Estimates for ideal, clean interfaces

Crystal & Method & Remark & Work of separation [J/m²] \\
\hline
rhombohedral Y2C(0001)/orthorhombic PtGe(001) junction & ML-r2SCAN+rVV10 & - & 2.93 \\
cubic TiRu(110)/vacancy-ordered double perovskite Cs2ZrCl6(110) junction & ML-r2SCAN+rVV10 & this method failed a lab check: work of separation & 0.48 \\
Pm-3m TbHg(110) on P2/c InTaO4(010) & ML-r2SCAN+rVV10 & this method failed a lab check: work of separation & 2.36 \\
cubic Sr3SnO(100)/cubic BaF2(111) junction & ML-r2SCAN+rVV10 & this method failed a lab check: work of separation & 0.7 \\
bcc Ta(110)/tetragonal CuInS2(101) junction & ML-r2SCAN+rVV10 & this method failed a lab check: work of separation & 2.89 \\
I4mm BaSrTi2O6(110) [perovskite (100)] on Pm-3m SrZrO3(100) & ML-r2SCAN+rVV10 & - & 3.15 \\
P21/c Pb2O3(100) on Fd-3m Co3O4(110) & ML-r2SCAN+rVV10 & - & 1.4 \\
bcc W(110)/rhombohedral SbI3(01-12) junction & ML-r2SCAN+rVV10 & this method failed a lab check: work of separation & 1.95 \\